Estimates for ideal, clean interfaces

Q: What does surrogate r2SCAN+rVV10 give for C2/c Pd5B2(100) on Cmc21 WP2(010)?
A: The work of separation is 2.6 J/m².

Q: What does surrogate r2SCAN+rVV10 give for a film of fcc Al(110) on hexagonal AcCl3(10-10) (remark: this method failed a lab check: work of separation)?
A: The work of separation is 0.2 J/m².

Q: What does surrogate r2SCAN+rVV10 give for a film of cubic CoSi2(110) on tetragonal Sn(110)?
A: The work of separation is 1.9 J/m².

Task: estimate the surrogate r2SCAN+rVV10 result for a film of orthorhombic HfSi2(010) on cubic Cs2SnCl6(111) (remark: this method failed a lab check: work of separation).
Answer: work of separation 1.7 J/m²

Q: What does surrogate r2SCAN+rVV10 give for a film of cubic Yb(111) on hexagonal Zr5Al3C(10-10)?
A: The work of separation is 2.1 J/m².

Q: What does surrogate r2SCAN+rVV10 give for a film of tetragonal Sr2Nb5O9(001) on hexagonal AgCoO2(10-10) (remark: this method failed a lab check: work of separation)?
A: The work of separation is 1.4 J/m².

Q: What does surrogate r2SCAN+rVV10 give for a film of hexagonal Y5Ge3(10-10) on bcc Na(100)?
A: The work of separation is 0.8 J/m².

Q: What does surrogate r2SCAN+rVV10 give for P4/mmm MnGa(001) on I41/amd TiO2(101) (remark: this method failed a lab check: work of separation)?
A: The work of separation is 1.9 J/m².

Q: What does surrogate r2SCAN+rVV10 give for Zr(0001) on Cu2O(111) (cuprite structure) (remark: this method failed a lab check: a work of adhesion's change between two substrates)?
A: The work of separation is 4.5 J/m².

Task: estimate the surrogate r2SCAN+rVV10 result for a film of trigonal Ti2O(01-11) on tetragonal Mo3B2(110).
Answer: work of separation 4.5 J/m²

Q: What does surrogate r2SCAN+rVV10 give for a film of cubic Ge(100) on P-AuBr(001)?
A: The work of separation is 0.3 J/m².

Q: What does surrogate r2SCAN+rVV10 give for the Ag(001)–Bi2O3(010) interface (remark: this method failed a lab check: a work of adhesion's change between two substrates)?
A: The work of separation is 0.7 J/m².

Q: What does surrogate r2SCAN+rVV10 give for a film of orthorhombic ScAlN2(100) [wurtzite (11-20)] on orthorhombic Ca2SnO4(010)?
A: The work of separation is 1.7 J/m².

Task: estimate the surrogate r2SCAN+rVV10 result for a film of tetragonal WB(001) on rhombohedral Ni3Se2(10-11).
Answer: work of separation 1.8 J/m²

Q: What does surrogate r2SCAN+rVV10 give for a film of orthorhombic Hf3AlN(001) on cubic DyH2(111)?
A: The work of separation is 1.8 J/m².

Q: What does surrogate r2SCAN+rVV10 give for a film of bcc Mo(110) on C49 ZrSi2(021)?
A: The work of separation is 3.8 J/m².

Task: estimate the surrogate r2SCAN+rVV10 result for a film of CsCl-type NdCd(100) on bcc Na(110).
Answer: work of separation 0.9 J/m²

Q: What does surrogate r2SCAN+rVV10 give for a film of hexagonal V2AlC(0001) on tetragonal Zr3GeO8(101) (remark: this method failed a lab check: work of separation)?
A: The work of separation is 2.9 J/m².

Q: What does surrogate r2SCAN+rVV10 give for a film of rhombohedral RbNdO2(10-14) on cubic AgCl(110)?
A: The work of separation is 0.9 J/m².

Q: What does surrogate r2SCAN+rVV10 give for a film of bcc Nb(111) on orthorhombic BaCu2Se2(001) (remark: this method failed a lab check: work of separation)?
A: The work of separation is 3.3 J/m².

Task: estimate the surrogate r2SCAN+rVV10 result for a film of tetragonal FeNi(101) on rhombohedral InF3(0001) (remark: this method failed a lab check: work of separation).
Answer: work of separation 1.3 J/m²

Task: estimate the surrogate r2SCAN+rVV10 result for a film of bcc W(111) on rhombohedral Sr2NI(0001) (remark: this method failed a lab check: work of separation).
Answer: work of separation 0.6 J/m²

Q: What does surrogate r2SCAN+rVV10 give for a film of TaN(10-10) (P-6m2) on hexagonal NaO(10-10) (remark: this method failed a lab check: work of separation)?
A: The work of separation is 1.2 J/m².

Q: What does surrogate r2SCAN+rVV10 give for a film of cubic Ca(111) on InSe(0001) (P63/mmc) (remark: this method failed a lab check: work of separation)?
A: The work of separation is 1.8 J/m².